* monoclinic C21H14F2OS [C2, monoclinic]: ML-r2SCAN with spin–orbit coupling valence spin splitting 0.01 meV
* orthorhombic BaSr2Ga2 [Cmc2_1, orthorhombic]: ML-r2SCAN+rVV10 resistivity times mean free path along best axis 35.2 ×10⁻¹⁶ Ω m²